Estimates from a network trained on simulations for materials that may not exist (not calculations).

ML-HSE06 + SOC gives InxGa1−xAs (x = 0.375)/InxGa1−xP (x = 0.375), pseudomorphic on In0.6875Al0.3125P(001) (remark: this method failed a lab check) a conduction band offset (In0.375Ga0.625P relative to In0.375Ga0.625As) of 0.54 eV.